crystal  functional  interfacial energy [J m-2]
Sc5Pb3 in contact with AlP (001)  ML-DFT (r2SCAN)  -0.19
Ru2B3 on Si(001)  ML-DFT (r2SCAN)  1.02
AuSn in contact with InAlAs2 (001)  ML-DFT (r2SCAN)  0.62
K in contact with AlGaN2 (000-1)  ML-DFT (r2SCAN)  1.85
Ta on ZnSe(001)  ML-DFT (r2SCAN)  0.49
ScRu in contact with GaAs (110)  ML-DFT (r2SCAN)  -0.44
HfN in contact with Si (100), with O segregated at the interface  ML-DFT (r2SCAN)  0.36
Cu2Sb in contact with Si (111)  ML-DFT (r2SCAN)  0.51
VPd2 in contact with ZnTe (110)  ML-DFT (r2SCAN)  0.65
LaOs2 in contact with H-terminated diamond (111)  ML-DFT (r2SCAN)  -0.06
Fe3Si on Si(001), with segregated Te  ML-DFT (r2SCAN)  2.09
Ag3In on Si(001), with segregated Al  ML-DFT (r2SCAN)  0.81
TiC on AlSb(110)  ML-DFT (r2SCAN)  1.03
Y in contact with O-terminated diamond (100)  ML-DFT (r2SCAN)  -7.06
La2Sb in contact with 4H-SiC (0001)  ML-DFT (r2SCAN)  1.50
MoNi4 in contact with 4H-SiC (0001)  ML-DFT (r2SCAN)  1.20